In place of calculations or measurements, all entries below give a machine-learned model's estimate of what the named method would yield. Some random noise has been added.

The association energy (neutral pair from neutral constituents, energy cost of separating the pair) that estimated HSE06 assigns to hafnium replacing aluminum next to fluorine replacing arsenic in zinc blende aluminum arsenide (No. 216) is 0.4 eV.
Going by estimated r2SCAN, the dopant segregation energy (best interface site relative to the semiconductor interior, negative if the interface is preferred) for substitutional aluminum at the interface of Hf5Si3 on Ge(111) (remark: an idealized interface) should be about -1.54 eV.
If estimated r2SCAN is used for the Pt(001)/C54-type TiSi2(001) boundary decorated with nitrogen impurities at 4.3e14 cm⁻² (remark: not checked against measurements), the resulting relaxed separation energy per unit area is about 3.56 J/m².
If you need the relaxed work of separation (impurity left on the energetically preferred surface) for Pd(111) bonded to ZnWO4(010) with 0.60 ML of boron in between (remark: this method failed a lab check: a work of adhesion's change between two substrates), estimated r2SCAN+rVV10 gives 1.33 J/m².
System: a layer of Au(111) on a substrate of B-terminated ReB2(0001) with 9.8 atoms of nitrogen per square nanometre sandwiched between them (remark: this method has passed no lab check, and failed one on pairs that react); functional: estimated r2SCAN+rVV10; relaxed work of separation (cost per unit area of detaching the film, with the impurity on the more favourable face): 0.4 J/m².
For reference, the estimated r2SCAN segregation energy (minimum dopant energy over interface sites minus its energy within the semiconductor) for the Re/Si(001) interface with an extra palladium atom between lattice sites (remark: an idealized interface) is -1.59 eV.
We consider a substitutional vanadium dopant complexed with a Co interstitial defect in diamond-cubic germanium, for which the estimated HSE06 pairing energy (neutral pair from neutral constituents, energy released on pairing) is 1.47 eV.
Density functional theory with estimated HSE06 puts the pairing energy (neutral pair from neutral constituents, energy cost of separating the pair) for a magnesium–palladium defect pair (Mg(Ge)–Pd(Ge)) in diamond-cubic germanium at 1.35 eV.
Result for the Mg(0001)/B-terminated MgB2(0001) interface with 7.0 magnesium atoms per square nanometre (remark: this method has passed no lab check, and failed one on pairs that react), estimated r2SCAN+rVV10 level, impurity-modified work of separation: 2.0 J/m².
Estimated HSE06 pairing energy (positive means attraction) for neutral pair from neutral constituents for a Si-on-O substitution complexed with Ti at an interstitial site in O1 Zn1: 3.0 eV.
Estimated HSE06 | the dopant-decorated vacancy SbZn2V in Si | vacancy-dopant cluster binding energy (amount by which the neutral cluster lies below all its isolated neutral parts) | 5.63 eV
If estimated HSE06 is used for the oxygen–tin complex (O_Si–Sn_Si) in Si, the resulting binding energy for neutral defects (positive if bound) is 1.0 eV.
What does estimated HSE06 give for the complex binding energy (neutral pair from neutral constituents, positive means attraction) of B on Ge's site next to Li on Ge's site in diamond-cubic Ge (Fd-3m)? about 0.72 eV.
With the estimated r2SCAN functional, the segregation energy (energy change on moving the dopant from inside the semiconductor to its most stable interface site) for the Ti3Rh5/SiGe(001) interface with the gallium-on-Si substitution (remark: an idealized interface) works out to about -0.3 eV.
